* KMgAg8Au2 [Pmmm, orthorhombic]: ML-r2SCAN resistivity ρ at 300 K 7 uOhm cm
* ZrFeGe2 [P4/nmm, tetragonal]: ML-r2SCAN resistivity ρ at 300 K 36 uOhm cm
* HfZr3MoRhN2 [I4mm, tetragonal]: ML-r2SCAN resistivity ρ at 300 K 25 uOhm cm
* NdLi5 [P6/mmm, hexagonal]: ML-r2SCAN resistivity ρ at 300 K 47 uOhm cm
* Ca12Y8Hf6Zr9 [C2/m, monoclinic]: ML-PBEsol resistivity ρ at 300 K 165 uOhm cm
* La2YSi2 [P4/mbm, tetragonal]: ML-r2SCAN resistivity ρ at 300 K 108 uOhm cm
* Sc6Si5 [Ibam]: ML-r2SCAN resistivity ρ at 300 K 158 uOhm cm
* LaNiIn4 [Cmcm, orthorhombic]: ML-r2SCAN resistivity ρ at 300 K 23 uOhm cm
* Mn3In [Pm-3n, cubic]: ML-PBEsol + SOC resistivity ρ at 300 K 116 uOhm cm
* RhPd3Si2 [I41md, tetragonal]: ML-r2SCAN resistivity ρ at 300 K 20 uOhm cm
* ZrNbGe [Pnma]: ML-r2SCAN resistivity ρ at 300 K 34 uOhm cm
* Nb5Cu4Zn4 [I4/m, tetragonal]: ML-r2SCAN resistivity ρ at 300 K 43 uOhm cm
* Hf4MgPdAu9 [I4, tetragonal]: ML-r2SCAN resistivity ρ at 300 K 22 uOhm cm
* Rh4Sb3Te [Pm-3m, cubic]: ML-r2SCAN resistivity ρ at 300 K 39 uOhm cm
* NiCuAl [P-3m1]: ML-PBEsol + SOC resistivity ρ at 300 K 6 uOhm cm
* AcHf2N3 [P4/mbm, tetragonal]: ML-r2SCAN resistivity ρ at 300 K 34 uOhm cm
* TaSi [Immm, orthorhombic]: ML-r2SCAN resistivity ρ at 300 K 33 uOhm cm
* Mn3CuN [Amm2, orthorhombic]: ML-r2SCAN resistivity ρ at 300 K 57 uOhm cm
* Sc3BiSe2 [Immm, orthorhombic]: ML-r2SCAN resistivity ρ at 300 K 45 uOhm cm
* Y5Ir2Ge [I4/mcm, tetragonal]: ML-PBEsol resistivity ρ at 300 K 146 uOhm cm
* Ge2Bi5 [Pmmn]: ML-r2SCAN resistivity ρ at 300 K 59 uOhm cm
* BaRhGe [P-62m, hexagonal]: ML-r2SCAN resistivity ρ at 300 K 94 uOhm cm
* SrLi2YSc4Hg2 [C2/m, monoclinic]: ML-PBEsol + SOC resistivity ρ at 300 K 126 uOhm cm
* KLaAu2Sb2 [P63/mmc]: ML-r2SCAN resistivity ρ at 300 K 84 uOhm cm